* Rb2Mn(IO3)6 (R-3): ML-r2SCAN Curie Weiss temperature -2 K
* tetragonal Ca₄Tl₇Ni (P4/mmm, #123): ML-r2SCAN+U Curie Weiss temperature 29 K